AsBi₃O₁₂Te₂ (100) (space group P222₁), from the bulk band edges / ML-DFT-r2SCAN / IP 6.6 eV
NbO₅P (102̄) (space group C2/m), from the bulk band edges / ML-DFT-HSE06 / IP 10.2 eV